Estimates, from a fitted model

Columns: ML-estimated energy of formation [eV/atom]; ML-estimated highest optical phonon frequency [cm⁻¹]; ML-estimated shear modulus μ [GPa]
Cu0.92Co2.07Se3.68O0.32, -0.41, 353, 32.3
Mn5.95Cr0.05N5.4, -0.43, 533, 108
AuCo2Al, -0.24, 298, 65
K0.94Cs0.06N3, 0.00, 2035, 12.0
W3Ga, -0.03, 266, 146
SnCdF4, -2.34, 459, 17.8
DyCaSiOF7, -3.96, 856, 37.2
H2MnO5Se, -1.24, 2419, 21.0
Lu2W2O7, -2.87, 723, 83
V4InGaHg4O17, -1.79, 946, 29.8
Ga10BaB2H2O20, -2.29, 1785, 51
V2Zn11 (space group #217), -0.07, 287, 49.4
Ag3Se2, -0.11, 200, 13.9
GdKBr4, -2.12, 185, 7.8
Cl2O14Rh2SrW, -1.08, 1147, 21.0
ZrRh2, -0.68, 272, 84